Within ML-r²SCAN+rVV10, Sb41Te35S24 glass (remark: a learned potential made the glass) is found to have a per-atom formation energy of -0.09 eV/atom.
glassy Y52Al40Ti8 was studied in ML-r²SCAN (remark: a learned potential made the glass), where its per-atom formation energy equals -0.21 eV/atom.
78.8HfO2·21.2Ta2O5 glass was studied in ML-r²SCAN+rVV10 (remark: a learned potential made the glass), where its per-atom formation energy equals -3.47 eV/atom.
Within ML-r²SCAN+rVV10, Hf0.55Al0.45O0.851N0.616 glass (remark: a learned potential made the glass) is found to have a per-atom formation energy of -2.64 eV/atom.
Ga10Ge47Te43 glass was studied in ML-r²SCAN+rVV10 (remark: a learned potential made the glass), where its per-atom formation energy equals 0.02 eV/atom.
Within ML-r²SCAN+rVV10, Bi34Ge35Se31 glass (remark: a learned potential made the glass) is found to have a per-atom formation energy of -0.08 eV/atom.
amorphous Ti61La23Ge16 oxide was studied in ML-r²SCAN+rVV10 (remark: a learned potential made the glass), where its per-atom formation energy equals -3.19 eV/atom.
amorphous W72La15Nb13 oxide was studied in ML-r²SCAN+rVV10 (remark: a learned potential made the glass), where its per-atom formation energy equals -2.51 eV/atom.
Within ML-r²SCAN+rVV10, As73S27 glass (remark: a learned potential made the glass) is found to have a per-atom formation energy of 0.04 eV/atom.
Within ML-r²SCAN+rVV10, amorphous Ge26Sb46S28 (remark: a learned potential made the glass) is found to have a per-atom formation energy of -0.01 eV/atom.
Within ML-r²SCAN+rVV10, Si73C16H11 glass (at.%, 2.608 g/cc) (remark: a learned potential made the glass) is found to have a per-atom formation energy of 0.23 eV/atom.
(P2O5)0.754(PbO)0.246 glass was studied in ML-r²SCAN+rVV10 (remark: a learned potential made the glass), where its per-atom formation energy equals -2.15 eV/atom.
Ge34Te33Se33 glass was studied in ML-r²SCAN+rVV10 (remark: a learned potential made the glass), where its per-atom formation energy equals -0.07 eV/atom.
Within ML-r²SCAN+rVV10, 58.8B2O3·16.7Al2O3·24.6MgO glass (remark: a learned potential made the glass) is found to have a per-atom formation energy of -2.72 eV/atom.
(SiO2)0.913(Al2O3)0.065(B2O3)0.022 glass was studied in ML-r²SCAN+rVV10 (remark: a learned potential made the glass), where its per-atom formation energy equals -2.96 eV/atom.
amorphous Se52Ti28Ge17Al3 oxide was studied in ML-r²SCAN+rVV10 (remark: a learned potential made the glass), where its per-atom formation energy equals -1.85 eV/atom.
C46H54 glass (at.%, 2.213 g/cc) was studied in ML-r²SCAN+rVV10 (remark: a learned potential made the glass), where its per-atom formation energy equals 0.13 eV/atom.
Within ML-r²SCAN+rVV10, amorphous Sr58Hf22Ti20 oxide (remark: a learned potential made the glass) is found to have a per-atom formation energy of -3.40 eV/atom.
Within ML-r²SCAN+rVV10, 64.2SiO2·28.9ZrO2·7B2O3 glass (remark: a learned potential made the glass) is found to have a per-atom formation energy of -3.07 eV/atom.
Within ML-r²SCAN+rVV10, 51.9SiO2·23.5Nb2O5·24.7GeO2 glass (remark: a learned potential made the glass) is found to have a per-atom formation energy of -2.66 eV/atom.
64.9GeO2·8.1Al2O3·16.2MgO·10.8ZrO2 glass was studied in ML-r²SCAN+rVV10 (remark: a learned potential made the glass), where its per-atom formation energy equals -2.27 eV/atom.
Ge22Te24Se54 glass was studied in ML-r²SCAN+rVV10 (remark: a learned potential made the glass), where its per-atom formation energy equals -0.09 eV/atom.
Within ML-r²SCAN+rVV10, 30.7Ta2O5·47.1TiO2·15.7GeO2·6.5SiO2 glass (remark: a learned potential made the glass) is found to have a per-atom formation energy of -2.95 eV/atom.
In39Te38Se23 glass was studied in ML-r²SCAN+rVV10 (remark: a learned potential made the glass), where its per-atom formation energy equals -0.38 eV/atom.